# Predictions of a model fitted to DFT for possibly hypothetical materials (not simulated directly)

* Pb3Pt3CuLuSe3 in P2_13, No. 198: ML-PBEsol formation energy from the elements -0.53 eV atom⁻¹